a-Si0.76Ta0.24O2.12
functional: ML-HSE06
remark: a learned potential made the glass
estimated gap with tail states: 5.42 eV

amorphous Al39La34Ta16Si11 oxide
functional: ML-HSE06
remark: a learned potential made the glass
estimated gap with tail states: 5.39 eV

a-As32Ga17Se23Te28
functional: ML-HSE06
remark: a learned potential made the glass
estimated gap without tail states: 1.65 eV

a-Ge24S61Si15
functional: ML-r²SCAN+D3
remark: a learned potential made the glass
estimated gap without tail states: 2.38 eV